At the ML-r²SCAN+rVV10 level, ScRh3(111) [Pm-3m]/Rb2Te(110) [Fm-3m] (remark: this method failed a lab check) shows an ideal work of separation of 1.1 J/m^2.